Within ML-HSE, the Ca5CuO6(10-1) surface (space group C2/m) (from the bulk band edges) is found to have an IP of 4.89 eV.
Within an ML model of a dielectric-dependent hybrid with spin–orbit coupling, a β-In0.5Al1.5O3/β-Al0.25In0.5Ga1.25O3 heterostructure, strained to β-Al0.75Ga1.25O3 (001) (remark: this method failed a lab check) is found to have a valence band offset ΔEv (positive if lower in β-Al0.25In0.5Ga1.25O3) of -0.45 eV.
Within ML-r²SCAN, CuNb2O6 (space group P-1) (temperature: 300) is found to have an average LTC at 300 K excluding isotope scattering, from r2SCAN Boltzmann transport calculations of 8.4 W/(m·K).
The (131) surface of SrAu2(SO4)4 (space group Fddd) was studied in an ML model of the study of adsorption in HSE06+D4 (starting from r2SCAN's structures), where its HSE06-D4 Ead of O equals 3.77 eV.